{"compound": "Ti2ZrPd", "space_group": "P4/mmm", "method": "ML-r²SCAN", "ρλ figure of merit along the worst transport axis [×10⁻¹⁶ Ω m²]": 17.2}
{"compound": "Ca5AuO4", "space_group": "C2/m", "method": "ML-r2SCAN+rVV10", "ρλ figure of merit along the worst transport axis [×10⁻¹⁶ Ω m²]": 301}
{"compound": "Ca2In", "space_group": "P-62m", "method": "ML-r²SCAN", "ρλ figure of merit along the worst transport axis [×10⁻¹⁶ Ω m²]": 89}
{"compound": "Al5ZnGa4Pd6Pt3", "space_group": "P4/mmm", "method": "ML-r²SCAN", "ρλ figure of merit along the worst transport axis [×10⁻¹⁶ Ω m²]": 13.9}
{"compound": "Sc4SnAsTe2", "space_group": "P2/m", "method": "ML-r²SCAN", "ρλ figure of merit along the worst transport axis [×10⁻¹⁶ Ω m²]": 30.5}
{"compound": "BaCo2As2", "space_group": "Fddd", "method": "ML-r²SCAN", "ρλ figure of merit along the worst transport axis [×10⁻¹⁶ Ω m²]": 37.7}
{"compound": "Hf6Mn5Ga", "space_group": "Immm", "method": "ML-r²SCAN", "ρλ figure of merit along the worst transport axis [×10⁻¹⁶ Ω m²]": 25.0}
{"compound": "Mg12V6Cu9Bi2Pd8", "space_group": "P-3m1", "method": "ML-r²SCAN", "ρλ figure of merit along the worst transport axis [×10⁻¹⁶ Ω m²]": 48.7}